ordered CsBr0.2Cl0.8 (R-3m, No. 166); ML-r²SCAN; compression modulus: 13.9 GPa
Pr2Cd2CuAg (P-1, No. 2); ML-r²SCAN; compression modulus: 61 GPa